Within ML-DFT (r2SCAN), Cs5PaTe5 (C2/m) is found to have a hole mass of 3.14 m_e. Within ML-DFT (r2SCAN), ThSi2Ge8AsRh3 (C2/m) is found to have a plasma frequency of 2.33 eV. Th/N site exchange in ThZrN2 (R-3m) (charge: 0) was studied in ML-DFT (r2SCAN), where its energy to exchange two nearby atoms equals 9.58 eV. β-lithium metagallate was studied in ML-DFT (r2SCAN), where its mean lattice thermal conductivity with one isotope of each element at 300 K by the Boltzmann equation in r2SCAN equals 23.2 W/(m K). B_i in B2SeS2 (P-4m2) was studied in ML-hybrid DFT (HSE06) (remark: further charges may be stable), where its transition level above valence band (+1/0) equals 1.47 eV. MnF2(100) (P42/mnm) covered by ScSe(100) (Fm-3m) was studied in ML-r²SCAN+rVV10 with HSE06 band edges (remark: this method failed a lab check), where its electron barrier equals 1.37 eV. YSc8Ag2RhC7 (P63/mmc) was studied in ML-DFT-PBEsol, where its estimated band gap equals 0.00 eV. non-crystalline GeO2-BaO-TiO2-Bi2O3 (molar ratio 65.6:25.6:6.2:2.6) was studied in ML-r²SCAN+rVV10 (remark: a learned potential made the glass), where its density equals 4.74 g/cm³. amorphous Hf47Zr27Al26 oxide was studied in ML-DFT (r2SCAN) (remark: a learned potential made the glass), where its static dielectric constant equals 18.0. GaBi2(10-11) (P6/mmm) was studied in ML-r²SCAN+rVV10, where its work function equals 4.13 eV. Rb2MoCl6 (R-3m) was studied in ML-r²SCAN+U+rVV10, where its electron effective mass equals 3.6 electron masses. Within ML-DFT (r2SCAN), TlNiLa5O10(0001) (R3) is found to have an ionization energy of 4.71 eV. Fm-3m NaBr(100) on Pm-3m LaAlO3(110) was studied in ML-r²SCAN+rVV10 with HSE06 band edges, where its valence offset (film less substrate) equals 0.14 eV. NdFe4P12 (P1) was studied in ML-DFT (r2SCAN), where its plasma frequency equals 1.12 eV. InVO4(011) (Cmcm) covered by Cu3Sn(001) (Pmmn) was studied in ML-r²SCAN+rVV10 with HSE06 band edges (remark: this method failed a lab check), where its electron barrier equals 1.24 eV. BaPb(O2)2 (C2/m) was studied in ML-DFT (r2SCAN), where its hole mass equals 3.16 m_e. Ag(111) on an antifluorite-type Na2O(111) substrate was studied in ML-r²SCAN+rVV10 (remark: this method failed a lab check), where its work of separation equals 0.50 J/m². Within ML-r²SCAN+rVV10, non-crystalline H45N31Ba14Si10 (ρ = 2.708 g/cm³) (remark: a learned potential made the glass) is found to have a formation energy of -0.70 eV/atom. Within ML-r²SCAN+rVV10, the Ni(111)–ML WSSe (Se side down) interface is found to have a unrelaxed work of separation of 1.03 J/m². amorphous Si74Zr22Ca4 oxynitride with 65% N was studied in ML-DFT (r2SCAN) (remark: a learned potential made the glass), where its static dielectric constant equals 11.3. Within ML-DFT (r2SCAN), Ba4SiGe4B12 (Pm) is found to have a formation energy of -0.32 eV per atom. YPt3 on AlGaN2(000-1) was studied in ML-r²SCAN with HSE06 band edges (remark: this method failed a lab check), where its electron barrier equals 2.40 eV. LaZn3P3 (P63/m) (at a temperature of 300 K) was studied in ML-DFT (r2SCAN), where its isotopically pure lattice thermal conductivity equals 2.90 W/(m K). non-crystalline W56Fe22P15N7 was studied in ML-DFT (r2SCAN) (remark: a learned potential made the glass), where its density equals 14.52 g/cm³. Ni2ScO2(AuO3) (Pbam) was studied in ML-r²SCAN+U, where its hole mass equals 1.89 m_e. V_C^{0} in Ta2NbC3 (P-3m1) (C-rich conditions) was studied in ML-DFT (r2SCAN), where its formation energy equals 0.14 eV. Ge migration by the vacancy mechanism in GeAl (C2/m) (path: the easiest) was studied in ML-r²SCAN on a learned potential's paths, where its migration barrier equals 0.60 eV. Within ML-r²SCAN+rVV10 with HSE06 band edges, monolayer antimonene on Co(0001) (remark: this method failed a lab check) is found to have an electron barrier of 0.79 eV. Within ML-r²SCAN+rVV10, Pb2MnO2Cl2(110) (C2/m) (from the bulk band edges) is found to have an ionization energy of 5.43 eV. Within ML-hybrid DFT (HSE06), Sr3Mn2Y2As2O5 (I4/mmm) is found to have a formation energy of -2.46 eV per atom. non-crystalline HfO2-MgO (molar ratio 77:23) was studied in ML-r²SCAN+rVV10 (remark: a learned potential made the glass), where its density equals 8.51 g/cm³. Ba2RhIrN2 (Pmmm) was studied in ML-DFT (r2SCAN), where its phonon-limited resistivity at 300 K equals 6.2 μΩ cm.